Learned estimates of DFT results for materials that may not exist (not simulated directly).

When CoGe2B2O8 (P-3) is calculated with ML-r2SCAN+U, the bulk modulus B$_0$ is 174 GPa.
We ran ML-r²SCAN on MnZr$_2$ (No. 227) and found that its bulk modulus B$_0$ is 86 GPa.
We ran ML-r2SCAN+rVV10 on Rb$_2$ZnP$_2$Se$_6$ (No. 4) and found that its bulk modulus B$_0$ is 17.2 GPa.
We ran ML-r2SCAN+rVV10 on Ca$_2$Mg$_6$Hg$_2$Ge$_2$Pd (No. 1) and found that its bulk modulus B$_0$ is 55 GPa.
When BiSiF$_7$ (No. 4) is calculated with ML-r²SCAN, the bulk modulus B$_0$ is 49.9 GPa.
We ran ML-r²SCAN on Ag$_2$Zn$_2$ZrS$_4$ (No. 121) and found that its bulk modulus B$_0$ is 60 GPa.
When Rh$_3$PtZn$_3$Ge (No. 160) is calculated with ML-GGA-PBEsol, the bulk modulus B$_0$ is 208 GPa.
We ran ML-r²SCAN on Eu$_4$Ta$_8$TiSn$_2$ (No. 141) and found that its bulk modulus B$_0$ is 77 GPa.